* Ir(111) on Pt2Si(112) (ThH2 structure): ML-r2SCAN+rVV10 (remark: this method failed a lab check) work of separation 3.78 J/m²
* CoAl(110) on ZrC(110) (rock salt structure): ML-r2SCAN+rVV10 (remark: this method failed a lab check) work of separation 3.83 J/m²
* Ag(001) coating on LiNbO3(11−20): ML-r2SCAN+rVV10 (remark: this method failed a lab check) work of separation 0.65 J/m²
* Na(110) on Sn-ended SrSnO3(010) (orthorhombic perovskite structure): ML-r2SCAN+rVV10 (remark: this method failed a lab check) work of separation 1.76 J/m²
* Au(001) coating on MgTiO3(0001): ML-r2SCAN+rVV10 (remark: this method failed a lab check) work of separation 0.77 J/m²
* Ca(111) coating on Ta-ended Ta2N(0001): ML-r2SCAN+rVV10 (remark: this method failed a lab check) work of separation 2.43 J/m²
* Cu(111) coating on Al-ended AlB2(0001): ML-r2SCAN+rVV10 (remark: this method failed a lab check) work of separation 3.09 J/m²
* TiAl(101) coating on MgF2(100): ML-r2SCAN+rVV10 (remark: this method failed a lab check) work of separation 0.55 J/m²